Neural-network predictions for known or invented materials (not first-principles results)

| formula | symmetry | method | ionization potential (IP) [eV] |
|---|---|---|---|
| Y2O2Te(10-11) surface | P63/mmc, hexagonal | ML-r²SCAN+rVV10 | 3.9 |
| NaNp5S8(110) surface | I-4, tetragonal | ML-r²SCAN | 4.1 |
| ordered In0.25Al0.75N(103) surface | I-42m, tetragonal | ML-r²SCAN+rVV10 | 5.4 |
| Cs4TaNbAg2S8(11-1) surface | P-1, triclinic | ML-r²SCAN | 4.3 |